ML-r2SCAN and r2SCAN+rVV10 predicts that Be₃Cd₂Se₄S in P1 has an ε_ionic of 2.97. ML-r2SCAN gives V₂Ca₂O₇ in C2/m an ε_ionic of 6.8. ML-r2SCAN and r2SCAN+rVV10 predicts that SnSrAsSb in I2₁2₁2₁ has an ε_ionic of 8.6. ML-r2SCAN gives MgCl2 in Fm-3m an ε_ionic of 3.40. ML-r2SCAN predicts that Co₃MnF₈ in Pcca has an ε_ionic of 3.83. ML-r2SCAN+U and HSE06 gives Mn₃SrO₇ in R3̄ an ε_ionic of 8.4. ML-r2SCAN and r2SCAN+rVV10 gives In₂BaTe₂Se₂ in C2 an ε_ionic of 4.9. ML-r2SCAN+U and HSE06 gives Pt₂PbCoO₆ in Cmmm an ε_ionic of 8.7. ML-r2SCAN gives Hf₄Ge₃O₁₄ in Ia3̄ an ε_ionic of 14.0. ML-r2SCAN predicts that Cs3PO4 in Pnma has an ε_ionic of 5.5. ML-r2SCAN and r2SCAN+rVV10 predicts that Al₄GaSb₅ in Imm2 has an ε_ionic of 1.25. ML-r2SCAN predicts that GaPO₄ in P3₁21 has an ε_ionic of 3.02.